Estimated by a model fitted to DFT

With ML-estimated HSE06, we obtain for a nearest-neighbor pair of a hydrogen interstitial and molybdenum on the silicon site in zircon, ZrSiO4 a binding energy of the pair in charge state +1 of 0.45 eV.

With ML-estimated HSE06, we obtain for a Hf_Sn substitution next to In in place of one Sn atom in litharge-type SnO a binding energy associated with Hf_Sn(0) + In_Sn(-1) → Hf_Sn–In_Sn(-1) of 0.04 eV.

Calculations on Mo on Zn's site next to interstitial N in wurtzite ZnO with ML-predicted HSE06 yield a binding energy (positive if they attract) (between neutral defects) of 2.06 eV.

Calculations on a Hf_Ge substitution paired with substitutional magnesium on the germanium sublattice in hexagonal GeO2 with surrogate HSE06 yield a E_B (neutral) of 0.96 eV.

Calculations on the F_O-In_Hf pair in HfO2 [Pca21] with ML-estimated HSE06 yield a binding energy (positive if they attract) (between neutral defects) of 5.48 eV.

With surrogate HSE06, we obtain for an interstitial F atom directly beside an empty C lattice site in beta-SiC an energy gain upon v_C(+2) + F_i(+1) → v_C–F_i(+3) of 1.66 eV.

Calculations on Hf on Al's site next to In on Al's site in α-Al2O3 [R-3c] with ML-predicted HSE06 yield a binding energy for E_F pinned at the valence band's top of -0.12 eV.

With ML-predicted HSE06, we obtain for a complex of a Cl interstitial and an extra, interstitial Cr atom in diamond cubic Si an energy released by the reaction Cl_i(0) + Cr_i(0) → Cl_i–Cr_i(0) of 1.07 eV.

With ML-HSE06, we obtain for a nearest-neighbor pair of a Ti_Ga substitution and Sb in place of one Ga atom in beta-Ga2O3 [C2/m] a neutral complex dissociation energy of 0.02 eV.

Calculations on Nb on the Ga sublattice directly beside one In atom in place of a host Ga atom in 3C-GaP with ML-HSE06 yield a complex binding energy, In_Ga(0) + Nb_Ga(-1) → In_Ga–Nb_Ga(-1) of 0.06 eV.

Calculations on Lu on Si's site next to Se on N's site in sinoite (Si2N2O) with ML-predicted HSE06 yield an energy released by the reaction Lu_Si(-1) + Se_N(-1) → Lu_Si–Se_N(-2) of -0.25 eV.

With ML-predicted HSE06, we obtain for a Ga atom occupying an As site paired with substitutional Mo on the Ga sublattice in zinc-blende GaAs a complex binding energy for total charge -1 of 1.45 eV.